Predictions of a model fitted to DFT for materials that may not exist (not simulated directly):

According to an ML model of the study of a defect (r2SCAN+rVV10, against HSE06's band edges, with one trapped carrier's self-interaction removed), the Sc vacancy in HgRbScTe3 in Cmcm, No. 63 (remark: further charges may be stable) has an E_form (mid-gap Fermi level, growth conditions favoring the defect) of 0.71 eV.
According to ML-r2SCAN, Rh3Sc/HfO2 (remark: a learned potential made the glass) has a work of separation with slabs frozen at the interface geometry of 3.15 J/m².
According to ML-r2SCAN+rVV10, a neutral Te vacancy in Sc3Bi2Te in C2/m (Te-rich) has an energy of formation of 4.04 eV.
According to ML-r2SCAN+rVV10 with HSE06 band edges, N incorporated on the Te sublattice in CaTe in P6_3/mmc, No. 194 (remark: further charges may be stable) has a (-1/0) CTL above the VBM of 0.43 eV.